Estimated by a model fitted to DFT

Crystal & System & Theory & Migration barrier [eV] \\
\hline
polar orthorhombic HfO$_2$ & diffusion of the P$_{O}$-Vac$_{O}$ complex, q=+3 & estimated DFT-r2SCAN & 1.69 \\
3C-SiC & diffusion of the In$_{C}$-Vac$_{C}$ complex, q=-1 & surrogate DFT-r2SCAN & 5.71 \\